Estimated by a model fitted to DFT

Im-3m Ir3Ge7(100) on Cmcm LaRh(010) by ML-estimated r²SCAN+rVV10 → work of separation 2.31 J/m²
Ba(110)–B-type pentoxide-structured Ta₂O₅(100) interface by ML-estimated r²SCAN+rVV10 (remark: this method failed a lab check: a work of adhesion's change between two substrates) → work of separation 1.27 J/m²
BaCu₂Se₂(101) (Pnma)/Ba₂NF(0001) (R3̄m) interface by ML-estimated r²SCAN+rVV10 → work of separation 1.13 J/m²
NbN(101̄2) (P6̄m2)/ScSe(100) (Fm3̄m) interface by ML-estimated r²SCAN+rVV10 → work of separation 2.7 J/m²
V(100) (Im3̄m)/Os(101̄0) (P6₃/mmc) interface by ML-estimated r²SCAN+rVV10 → work of separation 5.9 J/m²
I4/mmm TiAl3(001) on P42/nmc ZrO2(100) by ML-estimated r²SCAN+rVV10 (remark: this method failed a lab check: work of separation) → work of separation 1.67 J/m²
PdTe₂(0001) (P3̄m1)/LaPb₃(111) (Pm3̄m) interface by ML-estimated r²SCAN+rVV10 → work of separation 1.11 J/m²
I4/mcm W2B(101) on Fm-3m Yb(100) by ML-estimated r²SCAN+rVV10 → work of separation 2.88 J/m²
Cs(100) (Im3̄m)/Ba₃In₂O₆(001) (I4/mmm) interface by ML-estimated r²SCAN+rVV10 (remark: this method failed a lab check: work of separation) → work of separation 0.39 J/m²
LaGa₂(0001) (P6/mmm)/PbF₂(111) (Fm3̄m) interface by ML-estimated r²SCAN+rVV10 (remark: this method failed a lab check: work of separation) → work of separation 1.98 J/m²
F-43m YNiBi(110) on Fm-3m Mg2Ge(110) by ML-estimated r²SCAN+rVV10 → work of separation 1.88 J/m²
CuAlO₂(011̄2) (R3̄m)/SrZnO₂(001) (Pnma) interface by ML-estimated r²SCAN+rVV10 → work of separation 1.97 J/m²
SnF₃(111) (Fm3̄m)/SiC(111)A (F4̄3m) interface by ML-estimated r²SCAN+rVV10 → work of separation 3.29 J/m²
CoGa(110) (Pm3̄m)/LuPd(110) (Pm3̄m) interface by ML-estimated r²SCAN+rVV10 → work of separation 2.91 J/m²
Ta₂Ni(110) (I4/mcm)/TiSb₂(101) (I4/mcm) interface by ML-estimated r²SCAN+rVV10 → work of separation 3.46 J/m²
P63/mmc Hf(0001) on I4/mmm RbAgO(101) by ML-estimated r²SCAN+rVV10 (remark: this method failed a lab check: work of separation) → work of separation 2.66 J/m²
Ni₃S₂(101̄1) (R32)/KMgH₃(110) (Pm3̄m) interface by ML-estimated r²SCAN+rVV10 (remark: this method failed a lab check: work of separation) → work of separation 1.11 J/m²
Ca₃Ti₂O₇(100) (Cmc2₁)/Cu₂CdSnS₄(001) (I4̄2m) interface by ML-estimated r²SCAN+rVV10 → work of separation 0.81 J/m²
TaTe₂(201̄) (C2/m)/AgInO₂(112̄0) (R3̄m) interface by ML-estimated r²SCAN+rVV10 (remark: this method failed a lab check: work of separation) → work of separation 0.62 J/m²
TiAl(101)–MnP-structured PtSi(111) interface by ML-estimated r²SCAN+rVV10 (remark: this method has passed no lab check, and failed one on pairs that react) → work of separation 3.18 J/m²
P63mc CdS(0001)B on F-43m ZnTe(111)B by ML-estimated r²SCAN+rVV10 → work of separation 0.59 J/m²
Sr(111)–orthorhombic perovskite-structured LaGaO₃(120) interface by ML-estimated r²SCAN+rVV10 (remark: this method failed a lab check: a work of adhesion's change between two substrates) → work of separation 1.49 J/m²
P3121 IrGe4(10-11) on Fm-3m PbF2(110) by ML-estimated r²SCAN+rVV10 (remark: this method failed a lab check: work of separation) → work of separation 0.44 J/m²
YZn(100) (Pm3̄m)/Mo₃Ge(110) (Pm3̄n) interface by ML-estimated r²SCAN+rVV10 → work of separation 4.11 J/m²
Os(0001)–cubic perovskite-structured SrMoO₃(110) interface by ML-estimated r²SCAN+rVV10 (remark: this method has passed no lab check, and failed one on pairs that react) → work of separation 2.32 J/m²
Sn(110) (I4₁/amd)/MnAl(001) (P4/mmm) interface by ML-estimated r²SCAN+rVV10 → work of separation 2.56 J/m²
PtGe₂(010) (Pnnm)/NbSe₂(0001) (P6₃/mmc) interface by ML-estimated r²SCAN+rVV10 → work of separation 0.87 J/m²
LaRh(111) (Cmcm)/Cu(100) (Fm3̄m) interface by ML-estimated r²SCAN+rVV10 → work of separation 2.46 J/m²
Co₂FeSi(111) (Fm3̄m)/ScTe(101̄3) (P6₃/mmc) interface by ML-estimated r²SCAN+rVV10 → work of separation 3.03 J/m²
LaCuOS(001) (P4/nmm)/AgAuF₄(100) (I4/mcm) interface by ML-estimated r²SCAN+rVV10 → work of separation 0.99 J/m²
MoS₂(0001) (P6₃/mmc)/PbSb₂O₆(112̄0) (P3̄1m) interface by ML-estimated r²SCAN+rVV10 → work of separation 0.29 J/m²
CoPt(100) (P4/mmm)/Ca₃AsN(100) (Pnma) interface by ML-estimated r²SCAN+rVV10 (remark: this method failed a lab check: work of separation) → work of separation 2.44 J/m²